| formula | method | remark | density [g/cm³] |
|---|---|---|---|
| a-Al0.54Zr0.46O1.09N0.42 | ML-r2SCAN+rVV10 | a learned potential made the glass | 4.4 |
| a-Al2O3–WO3–ZrO2 (58.7 mol% Al2O3, 31.7 mol% WO3, 9.5 mol% ZrO2) | ML-r2SCAN+rVV10 | a learned potential made the glass | 4.4 |
| amorphous Fe71Si23Al6 oxide | ML-r2SCAN+rVV10 | a learned potential made the glass | 4.1 |
| a-Ge6Te45Se49 (at.%) | ML-r2SCAN+rVV10 | a learned potential made the glass | 5.0 |
| a-Sn20As37S43 (at.%) | ML-r2SCAN+rVV10 | a learned potential made the glass | 4.2 |
| amorphous Au59Ga28In13 oxide | ML-r2SCAN+rVV10 | a learned potential made the glass | 7.7 |
| a-Ge43Sb27S30 (at.%) | ML-r2SCAN+rVV10 | a learned potential made the glass | 4.7 |
| a-Ge49As22Se29 (at.%) | ML-r2SCAN+rVV10 | a learned potential made the glass | 4.9 |
| a-SiO2–SnO2–ZnO (48 mol% SiO2, 27 mol% SnO2, 25 mol% ZnO) | ML-r2SCAN+rVV10 | a learned potential made the glass | 4.1 |
| a-WO3–In2O3–ZrO2–Al2O3 (72.6 mol% WO3, 16.1 mol% In2O3, 8.3 mol% ZrO2, 3 mol% Al2O3) | ML-r2SCAN+rVV10 | a learned potential made the glass | 5.8 |
| a-SnO2–Ga2O3–SiO2 (86.3 mol% SnO2, 5.3 mol% Ga2O3, 8.4 mol% SiO2) | ML-r2SCAN+rVV10 | a learned potential made the glass | 6.1 |
| a-WO3–La2O3–Al2O3 (70.1 mol% WO3, 22.7 mol% La2O3, 7.1 mol% Al2O3) | ML-r2SCAN+rVV10 | a learned potential made the glass | 6.0 |
| a-In2O3-ZnO-SnO2 (molar ratio 34.2:51:14.8) | ML-r2SCAN+rVV10 | a learned potential made the glass | 6.5 |
| a-Bi2O3–TeO2 (65.3 mol% Bi2O3, 34.7 mol% TeO2) | ML-r2SCAN+rVV10 | a learned potential made the glass | 7.8 |
| amorphous Sc79Co15Ti6 oxide | ML-r2SCAN+rVV10 | a learned potential made the glass | 4.1 |
| amorphous Ge9Se79Te12 | ML-r2SCAN+rVV10 | a learned potential made the glass | 4.4 |
| amorphous Co56B19Ti21Si4 | ML-r2SCAN | a learned potential made the glass | 7.2 |
| a-Ta2O5–Nb2O5–ZrO2–La2O3 (30.6 mol% Ta2O5, 18.2 mol% Nb2O5, 34.7 mol% ZrO2, 16.5 mol% La2O3) | ML-r2SCAN+rVV10 | a learned potential made the glass | 6.4 |
| amorphous Ta78Al16Y6 oxynitride with 65% N | ML-r2SCAN+rVV10 | a learned potential made the glass | 8.4 |
| a-Al0.62B0.2Si0.18O1.18N0.28 | ML-r2SCAN+rVV10 | a learned potential made the glass | 2.8 |
| a-Ta2O5–HfO2–P2O5 (52 mol% Ta2O5, 40 mol% HfO2, 8 mol% P2O5) | ML-r2SCAN+rVV10 | a learned potential made the glass | 7.3 |
| a-P2O5–SrO (58.7 mol% P2O5, 41.3 mol% SrO) | ML-r2SCAN+rVV10 | a learned potential made the glass | 3.1 |
| a-Zr0.69Al0.17Hf0.14O1.23N0.46 | ML-r2SCAN+rVV10 | a learned potential made the glass | 5.9 |
| amorphous P41Al35Ni24 oxide | ML-r2SCAN+rVV10 | a learned potential made the glass | 3.0 |